Output of a DFT surrogate for possibly hypothetical materials:

The (11-21) face of Ti6GeSi2 in #189 was studied in ML-r2SCAN, where its workfunction equals 4.10 eV.

amorphous Ge0.26Si0.26In0.24Sn0.24O1.88 was studied in ML-r2SCAN+rVV10 (remark: a learned potential made the glass), where its density ρ equals 4.88 g/cm3.

amorphous lanthanum calcium oxynitride (La0.71Ca0.29O0.478N0.585) was studied in ML-r2SCAN (remark: a learned potential made the glass), where its ε(0) equals 25.3.

Within ML-r2SCANh, Ra4Ti11S26 in #1 is found to have a high-frequency dielectric constant of 8.3.

amorphous Si0.79Al0.15Y0.06O1.9 was studied in ML-r2SCAN (remark: a learned potential made the glass), where its energy of formation equals -2.99 eV/atom.

amorphous Co0.59Ni0.2Ta0.12Zr0.09 was studied in ML-r2SCAN (remark: a learned potential made the glass; the modulus is about 15% above a fully relaxed glass's), where its Young's modulus of elasticity equals 148 GPa.

I4/mcm Hf2Si(211) on P-3m1 SnSe2(0001) was studied in ML-r2SCAN+rVV10 (remark: this method failed a lab check), where its W_sep equals 2.50 J/m².

Within ML-r2SCAN, the largely disordered Au3Pb/amorphous Al2O3 interface, with 7 O/nm² at the interface (remark: a learned potential made the glass; this method failed a lab check) is found to have a metal gate effective work function of 5.86 eV.

potassium triniobate (KNb3O8) in #2 was studied in ML-r2SCANh (remark: without LO-TO splitting), where its top zone-centre optical mode equals 950 cm⁻¹.

Within ML-r2SCAN, Bi4Sb2O9 in #39 (remark: without LO-TO splitting) is found to have a top zone-centre optical mode of 698 cm⁻¹.

GdSiSe3 in #14 was studied in ML-PBEsol+U, on the structure from r2SCAN, where its high-frequency dielectric constant equals 8.1.

Within ML-r2SCAN with HSE06 band edges, TaRu on 4H-SiC(0001) (remark: this method failed a lab check) is found to have a barrier height ΦBn of 1.17 eV.

Within ML-r2SCAN, the crystalline Sc3Os/amorphous ZrO2 interface (remark: a learned potential made the glass; this method failed a lab check) is found to have a metal gate effective work function of 3.51 eV.

Within ML-r2SCAN, α-Ga2O3(0001) with a Mo2B overlayer is found to have a specific interface energy γi of 1.42 J/m².

InPtIr2 in #225 was studied in ML-r2SCAN, where its electrical resistivity at 300 K equals 15.3 μΩ-cm.

BaY2SrO5 in Pnma (carriers: electrons) was studied in ML-HSE06 with spin-orbit coupling where it matters, over all directions, where its effective mass of electrons equals 0.82 m_e.

Within ML-r2SCAN+rVV10, ScBi7Sb7AuS24 in #74 is found to have a shear modulus of 17.3 GPa.

CsCuO(100) covered by CuRhO2(10-14) was studied in ML-r2SCAN+rVV10 with HSE06 band edges, where its VBM of CuRhO2 relative to CsCuO equals -0.45 eV.

ZnCO3(10-14) covered by NaBr(100) was studied in ML-r2SCAN+rVV10 with HSE06 band edges, where its VBM of NaBr relative to ZnCO3 equals 0.94 eV.

Ru63Zn in #42 was studied in ML-r2SCAN, where its formation energy equals 0.03 eV/atom.

BeMo3S4 in #2 was studied in ML-r2SCAN, where its effective mass of electrons equals 1.29 m_e.

Within ML-HSE06 + SOC, the InAlAs (93.75% In)/MgS0.5Se0.1875Te0.3125 interface, (001) orientation, at the in-plane lattice constant of GaSb (remark: this method failed a lab check) is found to have a VBM of In0.9375Al0.0625As relative to MgS0.5Se0.1875Te0.3125 of 1.03 eV.

amorphous S0.39Sb0.26Ge0.24Te0.11 was studied in ML-r2SCAN+rVV10 (remark: a learned potential made the glass), where its formation energy E_f equals -0.10 eV/atom.

amorphous Te0.58Sb0.31Se0.11 was studied in ML-r2SCAN with HSE06's shift (remark: a learned potential made the glass; this method failed a lab check), where its estimated Tauc gap equals 0.64 eV.